Output of a DFT surrogate for possibly hypothetical materials (not calculations)

- a-(CaO)0.5(Al2O3)0.22(SiO2)0.28: ML-r2SCAN+rVV10 (remark: a learned potential made the glass) energy of formation ΔEf -3.25 eV/atom
- amorphous Si88Al9Mo3 oxynitride with 30% N: ML-r2SCAN+rVV10 (remark: a learned potential made the glass) energy of formation ΔEf -2.31 eV/atom
- a-Te0.79Ca0.21O1.534N0.17: ML-r2SCAN+rVV10 (remark: a learned potential made the glass) energy of formation ΔEf -1.41 eV/atom
- a-Ge5Si16Se79: ML-r2SCAN+rVV10 (remark: a learned potential made the glass) energy of formation ΔEf -0.20 eV/atom
- amorphous Si₀.₈Bi₀.₁₁Hf₀.₀₉OxNy (N/(N+O) = 0.46): ML-r2SCAN+rVV10 (remark: a learned potential made the glass) energy of formation ΔEf -1.97 eV/atom
- amorphous Te54Ge46 oxide: ML-r2SCAN+rVV10 (remark: a learned potential made the glass) energy of formation ΔEf -1.36 eV/atom
- amorphous S48Zr45B7 oxide: ML-r2SCAN+rVV10 (remark: a learned potential made the glass) energy of formation ΔEf -2.70 eV/atom
- a-(GeO2)0.8(HfO2)0.147(Sc2O3)0.053: ML-r2SCAN+rVV10 (remark: a learned potential made the glass) energy of formation ΔEf -2.16 eV/atom